Crystal & Symmetry & Case & Method & Remark & Transition level above valence band (0/-1) [eV] \\
\hline
boron nitride (BN) & No. 216 & hydrogen interstitial (H$_{i}$) & ML-DFT-HSE06 & further charges may be stable & 4.18 \\
BaYAgSe$_3$ & No. 63 & substitutional rubidium impurity at the barium site (Rb$_{Ba}$) & ML-DFT-HSE06 & further charges may be stable & 0.01 \\
LiCuO & No. 139 & substitutional fluorine impurity at the oxygen site (F$_{O}$) & ML-DFT-HSE06 & further charges may be stable & 1.56 \\
K3Ir2H9 & P63/mmc & In on H's site & ML-r2SCAN with HSE06 band edges & further charges may be stable & 2.76 \\
Sr$_4$La$_2$Y$_2$Se$_5$O$_5$ & No. 119 & substitutional chlorine impurity at the oxygen site (Cl$_{O}$) & ML-r2SCAN with HSE06 band edges & further charges may be stable & 3.38 \\
ordered Mg$_{0.5}$Zn$_{0.5}$Be$_3$O$_4$ & No. 119 & oxygen monovacancy (V$_{O}$) & ML-DD-RSH-CAM & further charges may be stable & 7.73 \\
InGeO3 & P-31m & N on O's site & ML-DFT-HSE06 & further charges may be stable & 1.72 \\
ordered MnSi$_{0.25}$Ge$_{0.75}$SbO$_8$ & No. 79 & oxygen monovacancy (V$_{O}$) & ML-DD-RSH-CAM & further charges may be stable & 3.58 \\